Surrogate-model predictions for possibly hypothetical materials (not simulated directly):

BeAl₄As₄S (R3m, no. 160) was studied in ML-r²SCAN, where its maximum thin-film energy harvesting figure of merit equals 0.08 GPa. MnZnGa₄S₇O (P3, no. 143) was studied in ML-r2SCAN+rVV10 and r2SCAN, where its maximum thin-film energy harvesting figure of merit equals 0.69 GPa. Cu₂Ga₂Se₃S (C2, no. 5) was studied in ML-r²SCAN, where its maximum thin-film energy harvesting figure of merit equals 0.00 GPa. Cu₂GaInTe₄ (I4̄, no. 82) was studied in ML-r2SCAN+rVV10 and r2SCAN, where its maximum thin-film energy harvesting figure of merit equals 0.05 GPa. GaIn₂N₃ (Cm, no. 8) was studied in ML-r²SCAN, where its maximum thin-film energy harvesting figure of merit equals 6.24 GPa. Within ML-r2SCAN+rVV10 and r2SCAN, Ag2HgSiTe3S (Cm) is found to have a maximum thin-film energy harvesting figure of merit of 4.00 GPa. Ca(ClO3)2 (P21) was studied in ML-r²SCAN, where its maximum thin-film energy harvesting figure of merit equals 0.38 GPa. Within ML-r²SCAN, YAl₃N₄ (Cm, no. 8) is found to have a maximum thin-film energy harvesting figure of merit of 22.71 GPa. Within ML-r2SCAN+U+rVV10 and HSE06, Na5AlMoHO7 (P1) is found to have a maximum thin-film energy harvesting figure of merit of 3.47 GPa. Within ML-r²SCAN, AgCuAl₂S₄ (I4̄, no. 82) is found to have a maximum thin-film energy harvesting figure of merit of 0.79 GPa. Within ML-r²SCAN, CsSbF₄ (P2₁, no. 4) is found to have a maximum thin-film energy harvesting figure of merit of 0.78 GPa. Within ML-r2SCAN+U and HSE06, Lu₃GaO₆ (Pc, no. 7) is found to have a maximum thin-film energy harvesting figure of merit of 1.70 GPa.